formula, space group, method, hole density of states mass [m_e]
YSe₂Cl, C2/m, ML-r2SCAN, 1.69
Rb₃MgPd₂F₉, P3̄m1, ML-r2SCAN+U, 13.4